Estimates from a network trained on simulations for materials that may not exist (not simulated directly).

ML-r²SCAN+rVV10 and r²SCAN gives Cd2ZnTe3 [Cc, #9] a maximum effective transverse piezoelectric stress constant of a clamped thin film of 0.06 C/m2.
ML-r2SCAN gives HoMnCeSiC [C2/m, #12] a total density of states (TDOS) at E_F of 0.54 per eV per atom.
ML-r2SCAN gives Ni3Ag2Si2 [R-3m, #166] an ε_2^inter(5 eV) of 7.9.
ML-r2SCAN predicts that Nd3HoZr4O14 [R-3m, #166] has a hole polaron stabilization energy of 256 meV.
ML-r2SCAN gives Sc3Mg2Zn7 [R-3m, #166] a spectral reflectance R(λ) at 550 nm of 48 %.
ML-r2SCAN predicts that La8MgScCd2 [Imma] has a resistivity–mean free path product (ρλ) of 29 ×10⁻¹⁶ Ω m².
ML-r²SCAN and PBEsol+U predicts that Y3LuMnSe6O [P63mc, #186] has an absolute value of the hydrostatic piezoelectric charge coefficient of 1.5 pC/N.
ML-r2SCAN predicts that La2MoO6 [Aea2, #41] has a ⟨ħω_LO⟩ of 56 meV.
ML-r2SCAN gives SmTiGe [I4/mmm, #139] a spectral reflectance R(λ) at 633 nm of 48 %.
ML-r2SCAN gives MgSc6Hf2 [P-62m, #189] a position of the reflectivity dip of 533 nm.
ML-r2SCAN predicts that CdSe [P63/mmc, #194] (at 300 kelvin) has a lattice contribution to the thermal diffusivity of 0.8 mm²/s.
ML-r²SCAN with HSE06 band edges gives P_Si in wurtz-stannite Ag2ZnSiS4 (Δμ at the growth limit of lowest defect ΔH_f) (remark: further charges may be stable) a defect formation energy ΔH_D,q (q = 0, E_F = E_V) of 1.5 eV.
ML-r2SCAN predicts that Nb2IrPt6 [C2/m, #12] has a spectral reflectance R(λ) at 633 nm of 60 %.
ML-r2SCAN predicts that neutral V_F in K3SnOF5 [P21, #4] (F-rich conditions) has a change in total magnetization of 1.0 μ_B.
ML-r2SCAN gives KH2PO4 [Fdd2] a combined IR intensity of all vibrational modes of 10887 km/mol.
ML-r2SCAN gives CaVSi2O6 [C2/c, #15] a ⟨ħω_LO⟩ of 69 meV.